At the ML model of a dielectric-dependent hybrid with spin–orbit coupling level, the interface of CaSnO3 with Ag0.5Na0.5SbO3, pseudomorphic on LaAl0.25Sc0.75O3(001) (remark: this method failed a lab check) shows a conduction band offset Ec(second layer) − Ec(first layer) of -2.02 eV.